# Neural-network predictions

- Hg$_{3}$AlAsTe$_{3}$ [Pmn2$_{1}$, No. 31]: ML-HSEsol ε$_{inf}$ 10.8
- Ca$_{9}$CdO$_{10}$ [C2/m, No. 12]: ML-r2SCAN meta-GGA ε$_{inf}$ 3.64
- SrCaZnSbAs [Cmc21]: ML-r2SCAN and r2SCAN+rVV10 ε$_{inf}$ 9.7
- KSn(NH2)3 [P21/c]: ML-r2SCAN and r2SCAN+rVV10 ε$_{inf}$ 3.11
- RbV$_{8}$O$_{16}$ [Imm2, No. 44]: ML-HSE06 hybrid DFT ε$_{inf}$ 6.01
- K$_{7}$RbI$_{8}$ [F$\bar{4}$3m, No. 216]: ML-r2SCAN meta-GGA electronic dielectric permittivity ε$_{el}$ (r2SCAN meta-GGA) 2.57
- Rb$_{2}$MgCl$_{4}$ [I4/mmm, No. 139]: ML-r2SCAN and r2SCAN+rVV10 ε$_{inf}$ 2.51
- BaCeN$_{2}$ [R$\bar{3}$m, No. 166]: ML-r2SCAN meta-GGA ε$_{inf}$ 9.6